These calculated values have been blurred a little, so none is exact.

What does approximate r2SCAN give for the Eb (Y_Al^× + Y_Al^× ⇌ (Y_Al-Y_Al)^×, energy cost of separating the pair) of Y_Al-Y_Al in sapphire (Al2O3)? about 0.2 eV.
The predicted Ec(phosphorene) - Ec(In2Se3-tet) for the 2D heterostructure phosphorene/In2Se3-tet, using approximate r²SCAN+rVV10 with HSE06 band edges, is 0.24 eV.
According to approximate HSE06, the migration energy barrier along the [0 0 1] direction for Mn migration by the interstitial mechanism in ZrSiO4 (I41/amd, zircon-type, charge +3, unpaired electrons: 4) equals 1.19 eV.
Applied to the Si-doped Ir Σ11(113) GB (tight substitutional site), approximate r2SCAN gives the ΔE_seg per defect as -0.2 eV.
The approximate r2SCAN value of the ΔE_seg per defect for a (10-11) grain boundary in Ru with C in hole 3 and C for its roomy atom, in a 2-fold cell is about -0.26 eV.
